At the ML-r²SCAN level, tetragonal Ba2Ti4Zn3Sn in P-4m2 shows a C_abs/V of a small sphere in water (700–1350 nm) of 5.18 μm²/μm³.

At the ML-r²SCAN level, triclinic MgPd7Pt4 in P-1 shows a C_abs/V of a small sphere in water (700–1350 nm) of 2.62 μm²/μm³.

According to ML-r²SCAN, CaFePtSi2 in I-4m2 has a C_abs/V of a small sphere in water (700–1350 nm) of 5.88 μm²/μm³.

According to ML-r²SCAN, tetragonal GdSc2Pt2 in I4/mmm has a C_abs/V of a small sphere in water (700–1350 nm) of 6.38 μm²/μm³.

At the ML-r²SCAN level, tetragonal Ca5Sn2As in I4/mcm shows a C_abs/V of a small sphere in water (700–1350 nm) of 2.47 μm²/μm³.

At the ML-r²SCAN level, orthorhombic CaSc3Ir2 in Pmc2_1 shows a C_abs/V of a small sphere in water (700–1350 nm) of 5.63 μm²/μm³.

At the ML-r²SCAN level, SrCu5Ge3 in R3m shows a C_abs/V of a small sphere in water (700–1350 nm) of 4.66 μm²/μm³.

According to ML-r²SCAN, Mg4Sc12Al3Pd3Ru2 in C2/m has a C_abs/V of a small sphere in water (700–1350 nm) of 5.58 μm²/μm³.

According to ML-r²SCAN, Pt12Si5 in I4/m has a C_abs/V of a small sphere in water (700–1350 nm) of 4.72 μm²/μm³.

At the ML-r²SCAN level, hexagonal Sc2W12P7 in P-6 shows a C_abs/V of a small sphere in water (700–1350 nm) of 3.80 μm²/μm³.

According to ML-r²SCAN, tetragonal MnNbCo in I4mm has a C_abs/V of a small sphere in water (700–1350 nm) of 3.49 μm²/μm³.

At the ML-r²SCAN level, hexagonal Sn5Cu in P-62m shows a C_abs/V of a small sphere in water (700–1350 nm) of 1.48 μm²/μm³.

According to ML-r²SCAN, hexagonal Ti2Zn2HfAl in P-6m2 has a C_abs/V of a small sphere in water (700–1350 nm) of 4.80 μm²/μm³.

According to ML-r²SCAN, tetragonal Ni2RhGa in P4/mmm has a C_abs/V of a small sphere in water (700–1350 nm) of 4.53 μm²/μm³.

At the ML-r2SCAN+rVV10 level, tetragonal Pt5GeTe2 in I4/mmm shows a C_abs/V of a small sphere in water (700–1350 nm) of 3.34 μm²/μm³.

At the ML-r²SCAN level, Y2GaGe3AsRh3 in Fmm2 shows a C_abs/V of a small sphere in water (700–1350 nm) of 6.01 μm²/μm³.

According to ML-r²SCAN, Ir3Mg4Pt4 in C2/c has a C_abs/V of a small sphere in water (700–1350 nm) of 3.67 μm²/μm³.

At the ML-r²SCAN level, tetragonal IrRh4Zn2Y in P4/mmm shows a C_abs/V of a small sphere in water (700–1350 nm) of 3.38 μm²/μm³.

At the ML-r²SCAN level, cubic Mg6CuSn in Fm-3m shows a C_abs/V of a small sphere in water (700–1350 nm) of 2.68 μm²/μm³.

According to ML-r²SCAN, rhombohedral La2Rh4PdSi3 in R-3 has a C_abs/V of a small sphere in water (700–1350 nm) of 5.11 μm²/μm³.

According to ML-r²SCAN, ScZr2Eu9 in P4/mmm has a C_abs/V of a small sphere in water (700–1350 nm) of 6.37 μm²/μm³.

At the ML-r²SCAN level, monoclinic Ag2Au6Al in C2/m shows a C_abs/V of a small sphere in water (700–1350 nm) of 1.84 μm²/μm³.

At the ML-r²SCAN level, cubic LaYMgGa in F-43m shows a C_abs/V of a small sphere in water (700–1350 nm) of 3.70 μm²/μm³.

According to ML-r²SCAN, orthorhombic SrPd2Ge in Pmmn has a C_abs/V of a small sphere in water (700–1350 nm) of 4.69 μm²/μm³.